Machine-learning estimates, not calculations

| Crystal | Space group | Case | Theory | Remark | Result |
|---|---|---|---|---|---|
| anatase TiO₂ | - | Cu_Ti-Mg_Ti complex | ML-predicted HSE06 hybrid DFT | - | complex binding energy for Cu_Ti′′ + Mg_Ti′′ -> (Cu_Ti–Mg_Ti)′′′′ (positive means attraction) -0.17 eV |
| monoclinic ZrO2 | P21/c | interstitial Mn next to interstitial O | surrogate HSE06 hybrid DFT | shallow levels aren't counted | (−3/−2) defect level above the top of the valence band 4.89 eV |